Within ML-r2SCAN+rVV10, amorphous indium-antimony alloy (79 at.% In and 21 at.% Sb) (remark: a learned potential made the glass) is found to have a Young's modulus E of 38.1 GPa.
ZnY₂N₂ in #139 was studied in ML-r2SCAN, where its estimated bandgap equals 0.00 eV.
Ni₂BaSi₂ in #63 was studied in ML-r2SCAN, where its unscreened plasma frequency equals 3.15 eV.
Within ML-HSE06, a (100) slab of Sc₂CaO₄ in #14 (from the bulk band edges) is found to have an ionisation energy of 5.83 eV.
InGaAs (In content 37.5%)/HgZnSe (Hg content 31.25%) (substrate: In₀.₂₅Al₀.₇₅As(001)) was studied in ML-HSE06 + SOC (remark: this method failed a lab check), where its conduction band step from In₀.₃₇₅Ga₀.₆₂₅As to Hg₀.₃₁₂₅Zn₀.₆₈₇₅Se equals -0.09 eV.
Within ML-RPBE, the (001) surface of FeNi5Al6 in Immm is found to have an E_ads(H) from RPBE of -0.30 eV.
Within ML-r2SCAN, InAlY₂Te₄ in #37 (at 300 K) is found to have a monoisotopic lattice thermal conductivity of 1.00 W/m-K.
Within ML-r2SCAN, CaIn₃SiPd₅Ru in #119 is found to have a G-modulus of 39.2 GPa.
Within ML-RPBE, a (001) slab of Zn₅ZrSc₂ in #139 is found to have an E_ads(H) from RPBE of -0.43 eV.
CsPb₂TlLi₈O₁₂ in #5 was studied in ML-r2SCAN, where its G-modulus equals 30.7 GPa.
Within ML-r2SCAN with HSE06's shift, a-(Hf₀.₆₅Ti₀.₃₂Zr₀.₀₃)O₂ (remark: a learned potential made the glass; this method failed a lab check) is found to have an estimated Tauc optical gap of 4.29 eV.
an AuIn₂(111) contact to 1L WS₂ was studied in ML-r2SCAN+rVV10 with HSE06 band edges (remark: this method failed a lab check), where its n-SBH equals 0.56 eV.
Mn2Ga3Cu5Ag8Au12 in Cmmm was studied in ML-r2SCAN, where its enthalpy of formation equals -0.10 eV/atom.
Within ML-r2SCAN, HfOs on GaN(000-1) is found to have a specific interface energy γi of 1.76 J m-2.
Within an ML model of the study of a defect (r2SCAN, against HSE06's band edges), Bi on Ti's site in Ti2ON2 in P1 (remark: further charges may be stable) is found to have a defect formation energy (DFE) with EF at the center of the band gap, under defect-favoring growth conditions of 3.94 eV.
Within ML-r2SCAN, In₂YLiNa₂S₆ in #12 is found to have a G-modulus of 31.9 GPa.
A (021) slab of La₂O₃ in #63 was studied in ML-r2SCAN, where its ionisation energy equals 5.15 eV.
Within ML-r2SCAN, Rb18Ti4O17 in P-1 is found to have an ε_inf of 2.78.
a-Si₂₄.₅Al₁₉.₃O₁₂.₉N₄₃.₃ was studied in ML-r2SCAN with HSE06's shift (remark: a learned potential made the glass; this method failed a lab check), where its estimated Tauc optical gap equals 4.65 eV.
Within ML-HSEsol, Rb2S in Cmcm is found to have a static dielectric constant of 7.5.
Within ML-r2SCAN+D4, Sc₆As₂PS₃ in #12 is found to have an estimated bandgap of 0.00 eV.
Co and Pd on each other's sites in Mg4Zr2Co3PdS2 in C2/m (charge: 0) was studied in ML-r2SCAN, where its defect formation energy E_form of a closely spaced antisite pair equals 0.09 eV.
AcPb₂IClF₅ in #5 was studied in ML-r2SCAN, where its average LTC at 300 K excluding isotope scattering, from r2SCAN Boltzmann transport calculations equals 0.79 W/m-K.
Within ML-r2SCAN, Sn₂Ag₃Mg in #12 is found to have an enthalpy of formation of 0.00 eV/atom.